- NbAg2KBr8 [P-1, no. 2]: ML-r2SCAN+rVV10 m_h 1.4 m_e
- RbCeO5P [C2/c, no. 15]: ML-r2SCAN m_h 3 m_e
- Ag2PS3 [P212121, no. 19]: ML-r2SCAN m_h 1.8 m_e
- Cr8Al12Sc3Y9O48 [Ia-3d, no. 230]: ML-r2SCAN+U+rVV10 m_h 8 m_e
- Ta2AgF12 [P-1, no. 2]: ML-r2SCAN m_h 24 m_e
- Fe2Mg2TeO7 [C2/c, no. 15]: ML-r2SCAN+U m_h 6 m_e
- Tm6TeO12 [C2/c, no. 15]: ML-r2SCAN m_h 4 m_e
- HAlI4O12 [P-1, no. 2]: ML-r2SCAN+rVV10 m_h 4 m_e
- LiLaO2 [P21/c]: ML-r2SCAN m_h 1.8 m_e
- PbMg39O40 [Fmmm]: ML-r2SCAN m_h 2.3 m_e
- MoSe6ICl6 [P-1, no. 2]: ML-r2SCAN+U+rVV10 m_h 4 m_e
- SnAg4Ge3As4H12I8Br4 [P1, no. 1], carriers: holes: ML-HSE06 with spin-orbit coupling where it matters, averaged at 300 K, over all directions direction-averaged hole mass from HSE06 0.4 m_e
- ScBr2F [Immm]: ML-r2SCAN m_h 1.1 m_e
- C17H9ClBr2O2 [P-1, no. 2]: ML-r2SCAN+rVV10 m_h 7 m_e
- In2ZrMg2Ba2Se9 [P-1, no. 2]: ML-r2SCAN+rVV10 m_h 1.1 m_e
- SiNbN3 [P21, no. 4]: ML-r2SCAN m_h 1.5 m_e